crystal; space group; case; theory; remark; result
Sr2NiTaO6; I4/mmm; -; ML-r2SCAN+U and HSE06; -; low-frequency dielectric constant 25.8
MgHgZn2Se4; I-42m; substitutional Al on the Mg site, at the chemical potential limit most favorable to the defect; ML-r2SCAN+rVV10 with HSE06 band edges; further charges may be stable; formation energy (EF = Eg/2) -0.17 eV
ZnMg2MoN4; Pmn21; at 300 K; ML-r2SCAN; -; isotopically pure lattice thermal conductivity 30.2 W/m·K
Mg2CdH6; P42/mnm; -; ML-HSEsol; -; predicted Eg 3.41 eV